1. Nb₀.₉Hf₀.₁O₂.₄₅/GaAs stack: ML-r2SCAN with hybrid band edges (remark: a learned potential made the glass; this method failed a lab check) band offset CBM(Nb₀.₉Hf₀.₁O₂.₄₅) − CBM(GaAs) 0.59 eV
2. CdS (P63mc), Cd on S's site, in the growth that favours it most: ML-r2SCAN+rVV10 with HSE06 band edges (remark: further charges may be stable) defect formation energy at mid-gap 1.50 eV
3. SrFeAgGe (P4/nmm, No. 129): ML-r2SCAN plasma frequency 2.79 eV
4. FrSbH₂Cl₈ (P1̄, No. 2): ML-HSE06 estimated electronic band gap 3.29 eV
5. bilayer Sb2S3: ML-r2SCAN+rVV10 (remark: this method failed a lab check) separation energy per unit area 0.291 J m-2
6. CdIn₂GeAs₄ (I4̄2m, No. 121), substitutional Rh impurity at the Cd site: ML-HSE06 (remark: further charges may be stable) charge-state transition level (+1/0) referenced to the VBM 0.24 eV
7. CrNbAs (P4/nmm), (110) surface: ML-r2SCAN+rVV10 work function φ 4.00 eV
8. Al (111)/TiO2-terminated SrTiO₃ (001) interface: ML-r2SCAN+rVV10 with HSE06 band edges barrier height ΦBn 0.06 eV